Rough figures, taken from calculations and perturbed at random

alpha-Al2O3, vacant O site next to a vacancy left by a missing Al atom by approximate HSE06 (remark: v_Al can rearrange into a lower defect) → stabilization energy of the pair in v_Al(-3) + v_O(+2) → v_Al–v_O(-1) 2.89 eV